Ca2N/single-layer WS2 by ML-r2SCAN+rVV10 with HSE06 band edges (remark: this method failed a lab check) → n-SBH 0.42 eV